Q: What does ML-r²SCAN give for Ca2NTe (R-3m)?
A: The estimated E_g^SOC is 0.04 eV.

Q: What does ML-r²SCAN give for Ba6MnIn7Rh4Au4 (Imm2, orthorhombic)?
A: The real part of the relative permittivity at 633 nm is -3.1.